# Learned estimates of DFT results (not calculations)

Calculations on V2Co2Pd (space group P4/mbm) with ML-r2SCAN meta-GGA yield an interband ε_2 at 5 eV of 8.1.

With ML-r2SCAN meta-GGA, we obtain for monoclinic Sc4SN (space group P2/m) an interband ε_2 at 5 eV of 6.5.